Rh15Pt11Sn8Sc18Ba6 (No. 164)
functional: ML-r²SCAN
longitudinal speed of sound: 3.80 km s⁻¹

CdGeN2 (No. 122)
functional: ML-r²SCAN
F_vib including zero-point energy at 1000 K: -216 meV/atom